1. OMo3 [R-3m]: ML-DFT (r2SCAN) vib. free energy (50 K) 48 meV per atom
2. Sr4Ag4Bi10Pt [Cm]: ML-r2SCAN+rVV10 visible light transmittance of a 10 nm film 33 %